ML estimates for known or invented materials (not calculations):

Compound, Space group, System, Functional, RPBE adsorption energy of H [eV]
SnPd, #194, (10-10) surface plane, ML-RPBE, 0.0